At the ML-r2SCAN meta-GGA level, Gd<sub>6</sub>Fe<sub>4</sub>Si<sub>8</sub>Pd<sub>3</sub>Pt<sub>9</sub> (R-3m) shows a cohesion energy calculated with SO coupling of 5.54 eV/atom.
According to ML-r2SCAN meta-GGA, MgCuAg<sub>14</sub> (Amm2) has an elastic stiffness C11 of 146 GPa.
According to ML-r2SCAN shifted to the HSE06 gap, K<sub>2</sub>ReF<sub>7</sub> (C2/c) has a photon energy at which the direct absorption coefficient reaches 10 μm⁻¹ of 7.13 eV.
At the ML-r2SCAN meta-GGA level, Mg<sub>2</sub>MnCrPd<sub>8</sub> (I4/mmm) shows a visible transmittance T<sub>vis</sub> at a film thickness of 10 nm of 22.7 %.
According to ML-r2SCAN meta-GGA, the (100) surface of Pd2MoIn (Fm-3m) has a tensile surface stress τ averaged over in-plane directions of 1.95 N/m.
At the ML-r2SCAN meta-GGA level, CaMg3Ge4O12 (C2) shows a largest squared electromechanical coupling coefficient for thickness vibration of 2.69 %.
At the ML-r2SCAN meta-GGA level, La<sub>2</sub>Au<sub>4</sub>ZnSi<sub>3</sub> (P-4m2) shows an unscreened Drude plasma frequency ħω_p of 4.61 eV.
At the ML-r2SCAN+rVV10 level, AgCuMgSnSe4 (I-4) shows a transverse sound velocity of 1.78 km/s.
At the ML-r2SCAN meta-GGA level, YSn2V (Cmcm) shows a T<sub>CW</sub> of -457 K.
At the ML-r2SCAN meta-GGA level, Sr7Pd2Ru6O24 (P31m) shows a lowest plasma frequency ω<sub>p</sub> of 0.64 eV.
At the ML-r2SCAN meta-GGA level, La<sub>3</sub>Nb<sub>2</sub>N<sub>6</sub> (I4/mmm) shows a vibrational contribution to the free energy at 200 K of 41.6 meV/atom.
According to ML-HSE06 hybrid DFT, Ba<sub>6</sub>Ta<sub>2</sub>O<sub>11</sub> (P1) has a refractive index of 1.92.
At the ML-r2SCAN+rVV10 level, Ba<sub>2</sub>MgH<sub>6</sub> (P-3m1) shows a volume of 13.8 A^3/atom.
At the ML-r2SCAN+rVV10 shifted to the HSE06 gap level, KBi2Cl7 (Cmmm) shows a static electronic birefringence of 0.144.
According to ML-r2SCAN+rVV10, Re (0001) on Si-terminated RuSi (111) has a separation between the metal and substrate slabs of 1.89 Å.
According to ML-r2SCAN meta-GGA, MgZn<sub>6</sub>CuIr<sub>2</sub>Pd<sub>2</sub> (C2/m) has an absorptive part of the interband relative permittivity at 2 eV of 16.1.